Approximate values: calculated results with some random noise added.

This section concerns Ti_i diffusion in zircon-type ZrSiO4 (4+ charge state) (remark: In r2SCAN a form with the displaced host atom further from the guest, or the host further rearranged, lies up to 0.6 eV below the lowest compact form), whose upper limit on E_mig for 3D diffusion in approximate r²SCAN is about 1.40 eV.
The entry for O migration by the interstitial mechanism in NiSi (Pnma, orthorhombic) records the approximate r²SCAN upper limit on E_mig for 3D diffusion as about 0.79 eV.
In the case of a Th(111) (Fm-3m)/Rh(111) (Fm-3m) stack, the work of separation from approximate r2SCAN+rVV10 is about 4.9 J/m².
If you need the metastable ε(3−/2−) − E_v for the Sr_Hf–La_Zr center in HZO (HfZrO4) (Pc, ordered alloy structure), approximate r²SCAN gives 0.12 eV.
For reference, the approximate r2SCAN+rVV10 with HSE06 band edges CBO (GeS − BaF2) for GeS(100) (Pnma)/BaF2(111) (Fm-3m) is about -3.45 eV.
